crystal  method  remark  effective workfunction Φ<sub>eff</sub> [eV]
Mo<sub>3</sub>Mg gate electrode on a-ZrO<sub>2</sub>  ML-r²SCAN  a learned potential made the glass; this method failed a lab check  3.65
V<sub>3</sub>Hf gate electrode on a-ZrO<sub>2</sub>  ML-r²SCAN  a learned potential made the glass; this method failed a lab check  3.79
Sb<sub>3</sub>Tl gate electrode on a-ZrO<sub>2</sub>  ML-r²SCAN  a learned potential made the glass; this method failed a lab check  4.34
Co<sub>3</sub>Mg gate electrode on a-ZrO<sub>2</sub>  ML-r²SCAN  a learned potential made the glass; this method failed a lab check  3.70
crystalline Sn<sub>3</sub>TaN<sub>4</sub> gate electrode on a-ZrO<sub>2</sub>  ML-r²SCAN  a learned potential made the glass; this method failed a lab check  4.07
crystalline W<sub>3</sub>Ti gate electrode on a-Al<sub>2</sub>O<sub>3</sub>  ML-r²SCAN  a learned potential made the glass; this method failed a lab check  4.20
Au3Ga on amorphous HfO2 with 7 O/nm² between them  ML-r²SCAN  a learned potential made the glass; this method failed a lab check  5.51
Fe<sub>3</sub>Sn gate electrode on a-ZrO<sub>2</sub>, with 2 O/nm² at the interface  ML-r²SCAN  a learned potential made the glass; this method failed a lab check  4.54
GaTi gate electrode on a-HfO<sub>2</sub>  ML-r²SCAN  a learned potential made the glass; this method failed a lab check  3.78
largely disordered CdSc gate electrode on a-Al<sub>2</sub>O<sub>3</sub>  ML-r²SCAN  a learned potential made the glass; this method failed a lab check  3.41
crystalline TaAlC<sub>2</sub> gate electrode on a-SiO<sub>2</sub>  ML-r²SCAN  a learned potential made the glass; this method failed a lab check  4.20
crystalline BiZr on amorphous ZrO2 with 2 O/nm² between them  ML-r²SCAN  a learned potential made the glass; this method failed a lab check  3.61